ML-DFT (r2SCAN) gives hexagonal Mo₃RbSe₃ in P6₃/m a largest spin moment within a sphere of 0.4 μB.
ML-DFT (r2SCAN) predicts that hexagonal Al₃RhLu₂ in P6₃/mmc has a unscreened plasma energy of free electrons of 2.7 eV.
ML-r2SCAN+U predicts that rhombohedral FeGaAu₂O₆ in R3̄ has a widest phonon gap of 49 cm-1.
ML-r2SCAN+U+rVV10 and HSE06 gives triclinic Sb₆H₁₂GeO₁₄P₂ in P1̄ a strongest infrared line's intensity of 4349 km/mol.
ML-DFT (r2SCAN) predicts that monoclinic TaLi₂Sr₂PO₈ in P2₁ has an electron density of states mass of 3 m_e.
ML-DFT (r2SCAN) gives orthorhombic Zn₅Cu₆Sr in Immm a permittivity at 633 nm (ε1) of -18.
ML-r2SCAN+U predicts that Ba2CaZnCr2F14 in C2/c has an electron density of states mass of 15 m_e.
ML-DFT (r2SCAN) gives tetragonal Pt₁₄Cu₂₁Zn₁₃La₇Na in P4̄2m a sunlight absorbed by an opaque piece of 35 %.